At the ML-r2SCAN level, the interface between Hf3Sc and Al2O3 (remark: a learned potential made the glass) shows a unrelaxed work of separation of 4.06 J/m².